# Values estimated by a neural network for real and hypothetical materials

Task: estimate the ML-r²SCAN result for monoclinic NbTaTi2Al2O12 (Cm).
Answer: predicted band gap 2.69 eV

Q: What does ML-r²SCAN give for trigonal GaZn3Sr2 (P-3m1)?
A: The predicted band gap is 0.00 eV.

Task: estimate the ML-r²SCAN result for tetragonal In2Pd9La (P4/mmm).
Answer: predicted band gap 0.00 eV

Q: What does ML-r2SCAN+D4 give for Cu3N4 (R-3m)?
A: The predicted band gap is 0.00 eV.